A fitted model's guesses for real and hypothetical materials (not simulated directly)

With ML-r²SCAN with HSE06 band edges, we obtain for the Ge_O defect in AgBi3O10P2 (P1, #1) (remark: further charges may be stable) a charge-state transition level (0/-) referenced to the VBM of 1.81 eV. Calculations on the Fe_Zn defect in InZn2AgTe4 (I-42m, #121) with ML-r²SCAN+rVV10 with HSE06 band edges (remark: further charges may be stable) yield a charge-state transition level (0/-) referenced to the VBM of 1.39 eV. Calculations on the Cl_i defect in GdOCl (P4/nmm, #129) with ML-r²SCAN+rVV10 with HSE06 band edges (remark: further charges may be stable) yield a charge-state transition level (0/-) referenced to the VBM of 2.01 eV. With ML-HSE06, we obtain for the Sb_Bi defect in MgBi2Se4 (P4122, #91) (remark: further charges may be stable) a charge-state transition level (0/-) referenced to the VBM of 1.38 eV. Calculations on the F_O defect in Ca3MgO4 (Cm, #8) with ML-r²SCAN with HSE06 band edges (remark: further charges may be stable) yield a charge-state transition level (0/-) referenced to the VBM of 4.98 eV. With ML-DD-RSH-CAM, we obtain for the V_O defect in InBiO3 (Ibca, #73) (remark: further charges may be stable) a charge-state transition level (0/-) referenced to the VBM of 3.47 eV. Calculations on the Ba_In defect in In2BaO4 (Pnma, #62) with ML-DD-RSH-CAM (remark: further charges may be stable) yield a charge-state transition level (0/-) referenced to the VBM of 1.65 eV. With ML-r²SCAN with HSE06 band edges, we obtain for Mg on Ga's site in Ga4GeO8 (C2/m) (remark: further charges may be stable) a charge-state transition level (0/-) referenced to the VBM of 1.41 eV.